A fitted model's guesses (not simulated directly)

When Mo3Ga deposited on AlGaN2(000-1) is calculated with ML-r2SCAN, the interface energy is 1.91 J/m².

When MoPt2Si3 deposited on InAlAs2(001) is calculated with ML-r2SCAN, the interface energy is 0.81 J/m².

We ran ML-r2SCAN on Ni3Sb deposited on InP(110) and found that its interface energy is 0.46 J/m².

We ran ML-r2SCAN on HfNi2Si2 on AlN(0001) and found that its interface energy is 2.05 J/m².

We ran ML-r2SCAN on RuO2 on GaSb(110) and found that its interface energy is -2.21 J/m².

We ran ML-r2SCAN on Nb3Te deposited on AlGaN2(10-10) and found that its interface energy is 1.16 J/m².

When TiGe2 deposited on 4H-SiC(0001) is calculated with ML-r2SCAN, the interface energy is 1.65 J/m².

When TiPdGe deposited on Si(111), with Sb segregation is calculated with ML-r2SCAN, the interface energy is 0.64 J/m².

When Ca2In deposited on BeTe(110) is calculated with ML-r2SCAN, the interface energy is -1.46 J/m².

When Sc3RuC4 deposited on Cd2SeTe(001) is calculated with ML-r2SCAN, the interface energy is -0.77 J/m².

When Ga on 3C-SiC(110) is calculated with ML-r2SCAN, the interface energy is 1.89 J/m².

We ran ML-r2SCAN on Nb3Sb deposited on 4H-SiC(0001) and found that its interface energy is 1.84 J/m².

When TaAl3 on Si(110), with segregated Ag is calculated with ML-r2SCAN, the interface energy is 1.25 J/m².

When TaSi2 deposited on 4H-SiC(000-1) is calculated with ML-r2SCAN, the interface energy is 2.61 J/m².

We ran ML-r2SCAN on Pt3Te4 deposited on Si(111) and found that its interface energy is -0.22 J/m².

We ran ML-r2SCAN on Li deposited on AlN(10-10) and found that its interface energy is 1.34 J/m².